La6W2NTe3 [C2/m] by ML-r2SCAN+rVV10 -> estimated band gap with SOC 0.0 eV
Ca₂S₈Si₃ [C2/m, monoclinic] by ML-r2SCAN+rVV10 -> maximum longitudinal phonon frequency at the Gamma point 586 1/cm